# Output of a DFT surrogate for real and hypothetical materials (not calculations)

| Crystal | Space group | System | Method | Result |
|---|---|---|---|---|
| BaSn4(PO4)6 | R-3 | - | ML-r²SCAN | estimated minimum direct band gap with spin-orbit coupling 4.60 eV |
| triclinic Ca1 Ga2 O8 Si2 | P-1 | - | ML-r²SCAN | polaron binding energy for electrons 156 meV |
| orthorhombic Be1 Hg1 Se8 Sn2 Zn2 | Pnma | - | ML-r2SCAN+rVV10 | electron effective mass along c 0.213 m0 |
| orthorhombic Fe2 Ga2 Ni3 O10 Pd1 | Pbam | - | ML-r2SCAN+U | energy of the lowest non-ferromagnetic order relative to the ferromagnetic state -118 meV per magnetic atom |
| monoclinic Ga1 O1 P1 Sr2 | P21/m | - | ML-r2SCAN+rVV10 | phonon free energy at 100 K 31.8 meV per atom |
| Hf4Ir3Pt4Rh3 | P3m1 | - | ML-r²SCAN | ρ × λ (worst axis) 24.7 ×10⁻¹⁶ Ω m² |
| tetragonal Mg1 Pd5 Y4 | P4/mmm | - | ML-r²SCAN | lightness (L*) 78.4 |
| orthorhombic Ag1 Ba4 Se3 | Pmma | - | ML-r2SCAN+rVV10 | lowest bulk plasmon energy 4.9 eV |
| orthorhombic Cr2 Se3 | Fddd | (1 1 5) facet, from the bulk band edges | ML-r2SCAN+rVV10 | CBM depth below vacuum 5.15 eV |
| cubic Br3 F3 K2 Sn1 | P213 | - | ML-r²SCAN | estimated minimum direct energy gap 3.38 eV |
| low-temperature Co3Sn2 | - | - | ML-r²SCAN | absorptive part ε2 of the complex permittivity for 633 nm light 18.4 |
| triclinic Ca15 Ge1 O20 Zn4 | P1 | - | ML-r²SCAN | largest longitudinal piezoelectric voltage constant 45 mV m/N |
| Fe5Te3H3O12 | P1 | - | ML-r2SCAN+U | net magnetization 0.005 T |
| orthorhombic Ga1 Pd1 Ta1 | Amm2 | - | ML-r²SCAN | ρ × λ (worst axis) 25.4 ×10⁻¹⁶ Ω m² |
| triclinic Ca3 Mo1 O25 P6 Pt3 | P-1 | - | ML-r2SCAN+U | d ln M/d ln V 0.06 |
| monoclinic Ca1 Fe1 O15 Sc6 Te1 | Cc | - | ML-r2SCAN+U and HSE06 | maximum piezoelectric coupling k² for the thickness mode 2.26 % |